Throughout this document, values are a machine-learned model's estimates of what the named functional would produce, not calculations or measurements. Some random noise has been added.

What does estimated r2SCAN meta-GGA give for the relaxed work of adhesion of an overlayer of CuAu(101) on Si-terminated La2SiO5(010) with 8.1e14 atoms/cm² of Cr at the buried interface (remark: not checked against measurements)? 1.44 J/m^2.
For Mo(110) in contact with LaScO3(010) across an interface containing an amount of N equivalent to 2/3 ML (remark: this method failed a lab check: a work of adhesion's change between two substrates), the estimated r2SCAN+rVV10 relaxed work of separation (impurity left on the energetically preferred surface) is 1.0 J/m^2.
Turning to the interface between Pb(111) and MoSi2(001) containing 6.8 atoms/nm² of H (remark: this method has passed no lab check, and failed one on pairs that react), the estimated r2SCAN+rVV10 work of separation after relaxation amounts to 0.8 J/m^2.
In estimated r2SCAN meta-GGA, the relaxed film-substrate work of separation associated with a layer of Fe(110) on a substrate of Sn-terminated Zr2SnC(0001) with 6.6e14 atoms/cm² of N sandwiched between them (remark: not checked against measurements) is 1.1 J/m^2.
